Machine-learning estimates (not calculations):

According to ML-r²SCAN+rVV10, amorphous Ga₀.₈Si₀.₂Ox (remark: a learned potential made the glass) has a Young's modulus of 98 GPa.